Task: estimate the ML-r²SCAN shifted to the HSE06 gap result for Rb₅AlO₄ (space group Pmmn).
Answer: long-wavelength birefringence 0.0134

Q: What does ML-r²SCAN+rVV10 shifted to the HSE06 gap give for Tl₅Se₂H (space group I4/mcm)?
A: The long-wavelength birefringence is 0.082.

Q: What does ML-r²SCAN shifted to the HSE06 gap give for Cd₄Rh₂ZrS₉ (space group P321)?
A: The long-wavelength birefringence is 0.112.

Task: estimate the ML-r²SCAN+rVV10 shifted to the HSE06 gap result for SrAgBiSe₃ (space group P2₁/m).
Answer: long-wavelength birefringence 0.128

Task: estimate the ML-r²SCAN shifted to the HSE06 gap + spin-orbit coupling result for UO₂Cl₂ (space group Pnma).
Answer: long-wavelength birefringence 0.157

Task: estimate the ML-r²SCAN+rVV10 shifted to the HSE06 gap result for CoSb₂Se₄ (space group C2/m).
Answer: long-wavelength birefringence 0.47

Q: What does ML-r²SCAN shifted to the HSE06 gap give for RaSr2Y6O12 (space group P-6)?
A: The long-wavelength birefringence is 0.028.

Q: What does ML-r²SCAN shifted to the HSE06 gap give for BeSi₁₆O₃₂ (space group P2/m)?
A: The long-wavelength birefringence is 0.0189.